Rough figures, taken from calculations and perturbed at random

{"formula": "HfO2", "sg": "Pca21", "case": "complex of Zr replacing a Hf atom and a V_Hf vacancy", "xc": "approximate HSE06", "remark": "Zr_Hf–v_Hf(-4) may not be converged; Zr_Hf–v_Hf can rearrange into a lower defect", "transition level above valence band (-2/-4) [eV]": 1.71}
{"formula": "θ-Al2O3", "sg": "C2/m", "case": "Si occupying one Al site and an empty O lattice site side by side", "xc": "approximate HSE06", "remark": "Si_Al–v_O(+3) has rearranged away from the named sites", "transition level above valence band (+3/+1) [eV]": 3.18}
{"formula": "wurtzite GaN", "case": "Ge_Ga substitution paired with O in place of one N atom", "xc": "approximate HSE06", "binding energy with the Fermi level at mid-gap [eV]": -0.71}